Calculated results with some random noise added

Task: estimate the approximate DFT-HSE06 result for the Si_{Hf}–Ta_{Hf} center in orthorhombic HfO2 (hafnium(IV) oxide) (Pca21, No. 29).
Answer: (+/2+) double donor level above the valence band 0.94 eV

Q: What does approximate DFT-HSE06 give for the Al_{Hf}–Ta_{Hf} center in monoclinic ordered Hf0.5Zr0.5O2 (Pc, No. 7) (chemically ordered alloy)?
A: The (2−/−) double acceptor level above the valence band is 4.87 eV.